ML estimates for materials that may not exist (not first-principles results)

ML-r2SCAN meta-GGA run on HfCuZnAl in F-43m finished: resistivity times mean free path = 17.5 ×10⁻¹⁶ Ω m²
ML-r2SCAN meta-GGA run on YW2N2 in Fddd finished: resistivity times mean free path = 23.1 ×10⁻¹⁶ Ω m²